Task: estimate the ML-r2SCAN+SOC result for Br2ClF3N6Sr12 (No. 2).
Answer: r2SCAN band gap with spin-orbit coupling 1.86 eV

Task: estimate the ML-r2SCAN+SOC result for B13Ga2H12O (No. 2).
Answer: r2SCAN band gap with spin-orbit coupling 3.29 eV

Q: What does ML-r2SCAN+SOC give for As13H6Se12 (P-421m)?
A: The r2SCAN band gap with spin-orbit coupling is 0.90 eV.

Task: estimate the ML-r2SCAN+SOC result for GaNaO8Si3 (No. 156).
Answer: r2SCAN band gap with spin-orbit coupling 5.17 eV